Sb3CI in C2/m by ML-r2SCAN -> formation energy 0.03 eV/atom
Nb4AlC3(0001) on a SiO2(101) (P41212) substrate by ML-r²SCAN+rVV10 with HSE06 band edges (remark: this method failed a lab check) -> electron barrier 2.54 eV
Na3YAlBiSe6 in C2/c by ML-r²SCAN+rVV10 -> bulk modulus 42.5 GPa
BiMg2VO6 in Cmcm by ML-r2SCAN -> electron effective mass 2.27 m_e
GaAsO4 in P3121, interstitial H by ML-HSE06 (remark: further charges may be stable) -> transition level above valence band (+1/0) 4.52 eV
YRh5 on BAs(001) by ML-r2SCAN -> interface energy -0.38 J/m²
In0.6875Al0.3125As0.1875P0.8125/Al0.875Ga0.125As0.1875P0.8125, (001) orientation, at the in-plane lattice constant of In0.375Al0.625Sb by ML-HSE06+SOC (remark: this method failed a lab check) -> hole barrier from the first layer into the second -0.03 eV
Ho3Ge4Si(10-12) surface in P-62c by ML-PBEsol -> work function 3.85 eV
MgZr3MnCr2In2 in P-4m2 by ML-r2SCAN -> shear modulus 48.4 GPa
N3Ge4(21-31) surface in R-3m by ML-PBEsol -> work function 4.58 eV
RuSiP3 in P-31c by ML-HSE06 -> estimated band gap 0.76 eV
Hf12TlZnGe4C6 in C2 by ML-r2SCAN -> bulk modulus 156 GPa
GeS2 in P42/nmc, Ga on Ge's site by ML-r²SCAN+rVV10 with HSE06 band edges (remark: further charges may be stable) -> transition level above valence band (0/-1) 0.66 eV
LaSn3(100) on a WS2(0001) substrate by ML-r²SCAN+rVV10 with HSE06 band edges (remark: this method failed a lab check) -> electron barrier 0.33 eV
V2O3(SeO4)2 in C2/c, Ti on V's site by ML-r²SCAN with HSE06 band edges (remark: further charges may be stable) -> transition level above valence band (0/-1) 2.03 eV
ScPd2 in Immm by ML-r2SCAN (remark: without LO-TO splitting) -> highest zone-center phonon 225 cm-1
amorphous As88Cu12 oxide by ML-r²SCAN+rVV10 (remark: a learned potential made the glass) -> Young's modulus 45.4 GPa
Nb3C3Sb in P21/c, neutral Sb monovacancy (VSb), Sb-rich regime by ML-r2SCAN -> formation energy 0.71 eV
Hf2ZrAs in P3m1 by ML-r2SCAN -> resistivity at 300 K 66 μΩ cm
In0.1875Al0.0625Ga0.75As/Al0.1875Ga0.8125As, (110) orientation, at the in-plane lattice constant of GaAs by ML-HSE06+SOC (remark: this method failed a lab check) -> hole barrier from the first layer into the second 0.18 eV
1L MoSi2N4 contacted by TiC(100) by ML-r²SCAN+rVV10 with HSE06 band edges (remark: this method failed a lab check) -> electron barrier 0.77 eV
Al0.125Ga0.875As0.9375P0.0625/Hg0.0625Mg0.9375S0.625Se0.375, (001) orientation, at the in-plane lattice constant of GaAs by ML-HSE06+SOC (remark: this method failed a lab check) -> hole barrier from the first layer into the second 1.83 eV
Na2CdSiTe2S2 in Ima2 by ML-r²SCAN+rVV10 -> electron effective mass 0.35 m_e
lanthanum scandium oxide (LaScO3) in P21/m by ML-r²SCAN+rVV10 -> shear modulus 41.0 GPa
monolayer ZrS3 on V(110) by ML-r²SCAN+rVV10 with HSE06 band edges (remark: this method failed a lab check) -> electron barrier 0.01 eV
Ca2Au3Sn in R-3m by ML-r2SCAN -> plasma frequency 5.12 eV
Nb3Pt on CdS(000-1) by ML-r²SCAN with HSE06 band edges (remark: this method failed a lab check) -> electron barrier 0.44 eV
P-3m1 CaMg2N2(0001) on P4mm BaTiO3(100) by ML-r²SCAN+rVV10 with HSE06 band edges -> valence offset (film less substrate) 1.85 eV
amorphous Si74Fe16P10 by ML-r2SCAN (remark: a learned potential made the glass) -> density 4.04 g/cm³
Na3OsSr2Sn3(10-10) surface in P-62m by ML-r2SCAN -> work function 2.49 eV
MgAg2Ga2 in C2/m, (20-1) surface by ML-r2SCAN -> adsorption energy of H by r2SCAN 0.18 eV
Rh6VO4(SbO4)5 in Amm2 by ML-r2SCAN -> bulk modulus 213 GPa